Surrogate-model predictions

HfO2 (space group Pca21), Ta on Hf's site next to interstitial Mn by estimated HSE06 hybrid DFT (remark: shallow levels aren't counted) => triple donor level (+3/+2) above E_v 2.52 eV